ML estimates for known or invented materials (not calculations):

Calculations on Li<sub>2</sub>MnTi(P<sub>2</sub>O<sub>7</sub>)<sub>2</sub> (space group P1) with ML-r²SCAN+U yield an effective mass of electrons of 27 m₀. With ML-r²SCAN+rVV10 with HSE06 band edges, we obtain for the tetragonal ZrO<sub>2</sub> (101)/orthorhombic CaTiO<sub>3</sub> (010) interface, lattice match 2 a valence band offset E<sub>v</sub>(film) − E<sub>v</sub>(substrate) of -0.4 eV.